Machine-learning estimates, not calculations

{"formula": "monoclinic BiVO4 (11-1)/wurtz-kesterite Ag2ZnSiS4 (010) stack", "xc": "ML-estimated r2SCAN+rVV10", "work of separation (WoS) [J m⁻²]": 0.5}
{"formula": "Nb (110) bonded to HfSi2 (101)", "xc": "ML-estimated r2SCAN+rVV10", "remark": "this method has passed no lab check, and failed one on pairs that react", "interfacial cleavage energy [J m⁻²]": 3.9}
{"formula": "bcc W (110)/L10 MnPt (110) stack", "xc": "ML-estimated r2SCAN+rVV10", "work of separation (WoS) [J m⁻²]": 4.7}
{"formula": "Fm-3m TaN(100) on R-3m CuFeO2(01-12)", "xc": "ML-estimated r2SCAN+rVV10", "remark": "this method failed a lab check: work of separation", "work of separation (WoS) [J m⁻²]": 2}
{"formula": "orthorhombic SrCaGe (101)/tetragonal KAlF4 (102) stack", "xc": "ML-estimated r2SCAN+rVV10", "work of separation (WoS) [J m⁻²]": 0.7}
{"formula": "cubic SrZrO3 (100)/orthorhombic SiSe2 (110) stack", "xc": "ML-estimated r2SCAN+rVV10", "work of separation (WoS) [J m⁻²]": 0.4}
{"formula": "tetragonal Ti2N (110)/orthorhombic W2C (101) stack", "xc": "ML-estimated r2SCAN+rVV10", "work of separation (WoS) [J m⁻²]": 6.4}
{"formula": "hexagonal Cd (10-11)/tetragonal PrOI (001) stack", "xc": "ML-estimated r2SCAN+rVV10", "remark": "this method failed a lab check: work of separation", "work of separation (WoS) [J m⁻²]": 0.2}
{"formula": "Imma Zn2SnO4(001) [spinel (100)] on F-43m CdS(110)", "xc": "ML-estimated r2SCAN+rVV10", "work of separation (WoS) [J m⁻²]": 1.2}
{"formula": "cubic LaPb3 (111)/cubic AgBr (111) stack", "xc": "ML-estimated r2SCAN+rVV10", "remark": "this method failed a lab check: work of separation", "work of separation (WoS) [J m⁻²]": 0.9}
{"formula": "α-Ti3AlC2 (0001)/cubic SrPd2 (111) stack", "xc": "ML-estimated r2SCAN+rVV10", "work of separation (WoS) [J m⁻²]": 2.8}
{"formula": "orthorhombic SrCaSn (100)/tetragonal ZnP2 (001) stack", "xc": "ML-estimated r2SCAN+rVV10", "work of separation (WoS) [J m⁻²]": 1.2}